ML-HSE06 with spin–orbit coupling gives a Si1−xGex (x = 0.25)/ZnS0.625Se0.25Te0.125 heterostructure on a (001) Si substrate (remark: this method failed a lab check) a barrier height for electrons going from the first layer to the second layer of 0.25 eV.
ML-HSE06 with spin–orbit coupling predicts that an AlN/MgxZn1−xO (x = 0.125) heterostructure on a (0001) AlN substrate (remark: this method failed a lab check) has a barrier height for electrons going from the first layer to the second layer of -1.58 eV.
ML-HSE06 with spin–orbit coupling predicts that an InxGa1−xN (x = 0.125)/AlxGa1−xN (x = 0.5) heterostructure on a (0001) ZnO substrate (remark: this method failed a lab check) has a barrier height for electrons going from the first layer to the second layer of 0.88 eV.
ML-HSE06 with spin–orbit coupling gives a Hg0.0625Zn0.9375S0.5Te0.5/In0.125Al0.1875Ga0.6875As0.5625Sb0.4375 heterostructure on a (110) AlSb substrate (remark: this method failed a lab check) a barrier height for electrons going from the first layer to the second layer of -0.26 eV.